# A fitted model's guesses for materials that may not exist (not first-principles results)

ML-r2SCAN meta-GGA predicts that GePt<sub>4</sub>Pd (F-43m) has a Poisson's coefficient ν of 0.382. ML-r²SCAN with HSE06 band edges gives AuCu3 on diamond(111) (remark: this method failed a lab check) a Schottky barrier height for holes of 1.12 eV. ML-r²SCAN and r²SCAN+rVV10 gives Ba2 S6 Th1 (P42/nmc, tetragonal) a reflectance in the transparent region below the gap of 0.158. ML-r2SCAN meta-GGA predicts that Sn<sub>4</sub>Ir<sub>6</sub>Nd (P-6m2) (remark: probably metallic, and in good metals electrons carry most of the heat) has a minimum phonon thermal conductivity of 0.669 W m-1 K-1.